Machine-learning estimates, not calculations

At the ML-r2SCAN+rVV10 level, tetragonal NbPd₃(112) on hcp Tl(10-11) shows a work of separation W_sep of 2 J/m².

At the ML-r2SCAN+rVV10 level, cubic Fe₄N(111) on orthorhombic ZrGe₂(010) shows a work of separation W_sep of 3.8 J/m².

According to ML-r2SCAN+rVV10, tetragonal WSi₂(110) on orthorhombic Bi₂GeO₅(100) (remark: this method failed a lab check: work of separation) has a work of separation W_sep of 1.8 J/m².

At the ML-r2SCAN+rVV10 level, tetragonal Ta₂Ni(211) on orthorhombic Ag₃Sn(001) shows a work of separation W_sep of 3 J/m².

According to ML-r2SCAN+rVV10, C15 HfMo₂(111) on rhombohedral PtTe(0001) has a work of separation W_sep of 2.6 J/m².

At the ML-r2SCAN+rVV10 level, hexagonal MgB₂(10-11) on C49 ZrSi₂(001) shows a work of separation W_sep of 2.3 J/m².

At the ML-r2SCAN+rVV10 level, R-3m BaTiF6(10-10) on R-3m KPrO2(10-14) shows a work of separation W_sep of 0.6 J/m².

At the ML-r2SCAN+rVV10 level, NaTl-type LiGa(111) on D03 LaMg₃(110) shows a work of separation W_sep of 1.2 J/m².

At the ML-r2SCAN+rVV10 level, tetragonal TiAl(110) on orthorhombic SrZrO₃(101) (remark: this method failed a lab check: work of separation) shows a work of separation W_sep of 2 J/m².

At the ML-r2SCAN+rVV10 level, Pm-3m LaCd(100) on I4/mcm Nb5Ge3(110) shows a work of separation W_sep of 2.7 J/m².

According to ML-r2SCAN+rVV10, pyrite-type PdSb₂(100) on CrB-type NiB(010) has a work of separation W_sep of 1.6 J/m².

According to ML-r2SCAN+rVV10, cubic CdSe(100) on PbFCl-type BaHCl(001) has a work of separation W_sep of 0.5 J/m².

According to ML-r2SCAN+rVV10, Pm-3m SrMg(111) on Pnma Ni2Ge(001) has a work of separation W_sep of 2.9 J/m².

According to ML-r2SCAN+rVV10, B2 TiTc(110) on hcp Os(10-11) has a work of separation W_sep of 6.1 J/m².

At the ML-r2SCAN+rVV10 level, cubic MgAg(110) on cubic ZrRh₃(110) shows a work of separation W_sep of 3.3 J/m².

According to ML-r2SCAN+rVV10, cubic ZrN(100) on hexagonal Ti₂InN(0001) has a work of separation W_sep of 2.6 J/m².

According to ML-r2SCAN+rVV10, cubic FeRh(111) on cubic LaNi₂(100) has a work of separation W_sep of 3.4 J/m².

At the ML-r2SCAN+rVV10 level, tetragonal BPO₄(100) on orthorhombic CaBr₂(010) shows a work of separation W_sep of 0.7 J/m².

At the ML-r2SCAN+rVV10 level, cubic HfC(100) on rhombohedral FeBO₃(10-14) (remark: this method failed a lab check: work of separation) shows a work of separation W_sep of 1.3 J/m².

According to ML-r2SCAN+rVV10, TiSi₂(001) (Cmcm) on hexagonal NbB₂(0001) has a work of separation W_sep of 4.6 J/m².

According to ML-r2SCAN+rVV10, cubic AuZn(100) on L12 ScRh₃(100) has a work of separation W_sep of 4.3 J/m².

At the ML-r2SCAN+rVV10 level, tetragonal Pd₄S(110) on B2 VTc(111) shows a work of separation W_sep of 4.5 J/m².

At the ML-r2SCAN+rVV10 level, Pnnm PtGe2(010) on I4mm Pb2ZrTiO6(110) [perovskite (100)] (remark: this method failed a lab check: work of separation) shows a work of separation W_sep of 1.2 J/m².

According to ML-r2SCAN+rVV10, hexagonal Ti(0001) on rhombohedral RbSmO₂(10-14) (remark: this method failed a lab check: work of separation) has a work of separation W_sep of 1.7 J/m².

According to ML-r2SCAN+rVV10, orthorhombic CaZrO₃(100) on orthorhombic Sb₂Se₃(100) has a work of separation W_sep of 0.6 J/m².

At the ML-r2SCAN+rVV10 level, Ca(111) on top of TaN-terminated ε-Fe2N-structured Ta₂N(10−11) (remark: this method has passed no lab check, and failed one on pairs that react) shows a work of separation W_sep of 2.1 J/m².

At the ML-r2SCAN+rVV10 level, rock-salt NaI(100) on orthorhombic AlGaN₂(010) [wurtzite (10-10)] shows a work of separation W_sep of 0.4 J/m².

According to ML-r2SCAN+rVV10, Im-3m Mo(100) on I41/a CaWO4(001) (remark: this method failed a lab check: work of separation) has a work of separation W_sep of 1.8 J/m².

According to ML-r2SCAN+rVV10, hexagonal YCu₅(10-10) on cubic GeTe(111) (remark: this method failed a lab check: work of separation) has a work of separation W_sep of 2 J/m².

At the ML-r2SCAN+rVV10 level, orthorhombic Pd₇Se₄(110) on α-BaCu₂S₂(100) (remark: this method failed a lab check: work of separation) shows a work of separation W_sep of 1.5 J/m².

At the ML-r2SCAN+rVV10 level, rhombohedral LaCuO₃(11-20) on hexagonal Ru₇B₃(11-20) shows a work of separation W_sep of 3.5 J/m².

At the ML-r2SCAN+rVV10 level, P-3m1 SiTe2(10-10) on I4/m Nb5Te4(100) shows a work of separation W_sep of 0.7 J/m².